At the ML-r2SCAN+rVV10 level, the (110) facet of SrTe (space group Fm$\bar{3}$m, no. 225) (from the bulk band edges) shows an ionization potential of 4.74 eV.
According to ML-r2SCAN, the (100) facet of ZrO$_{2}$ (space group Pbca, no. 61) has an ionization potential of 7.34 eV.
According to ML-r2SCAN+rVV10, the (110) surface of K2AgErCl6 (space group Fm-3m) (remark: 4f levels left out) has an ionization potential of 6.72 eV.
At the ML-r2SCAN with HSE06 band edges level, P on Ge's site in Ge(SeO3)2 (space group P21/c) (in the growth that favours it most) (remark: further charges may be stable) shows a midgap formation energy of 0.97 eV.
At the ML-r2SCAN+rVV10 level, K$_{3}$Li$_{4}$LuSbAs$_{5}$ (space group P$\bar{4}$3m, no. 215) shows an orientation-averaged linear expansion coefficient α(300 K) of 22.8 ×10⁻⁶ K⁻¹.
According to ML-HSE06, a substitutional Sb impurity at the Sn site in kesterite Ag$_{2}$ZnSnTe$_{4}$ (remark: further charges may be stable) has an acceptor level (0/−1) above E$_{v}$ of 0.85 eV.
At the ML-r2SCAN level, GeRuNi (space group P21/c) (remark: without LO-TO splitting) shows an ω$_{max}$(Γ) of 288 1/cm.
According to ML-r2SCAN+rVV10, the (131) facet of Sr$_{3}$IrSb$_{3}$ (space group C2/m, no. 12) has a work function φ of 3.48 eV.
At the ML-r2SCAN+rVV10 level, bilayer black phosphorus (remark: this method failed a lab check) shows a work of separation of 0.374 J/m².
According to ML-HSE06 + SOC, the junction between In$_{x}$Ga$_{1-x}$P (x = 0.5) and Al$_{0.25}$Ga$_{0.75}$As$_{0.5625}$P$_{0.4375}$, (110) orientation, at the in-plane lattice constant of Ge (remark: this method failed a lab check) has a CBO (Al$_{0.25}$Ga$_{0.75}$As$_{0.5625}$P$_{0.4375}$ − In$_{0.5}$Ga$_{0.5}$P) of 0.13 eV.
According to ML-r2SCAN, BaGeV$_{2}$O$_{8}$ (space group P$\bar{3}$, no. 147) has a bulk modulus B$_{0}$ of 39.6 GPa.
At the ML-r2SCAN+D3 level, amorphous As36Ge11Sb4Se49 (remark: a learned potential made the glass) shows a formation energy per atom of -0.05 eV per atom.